formula; space group; theory; estimated band gap [eV]
HfMg16Si7O32; P-43m, no. 215; ML-DFT (r2SCAN); 5.46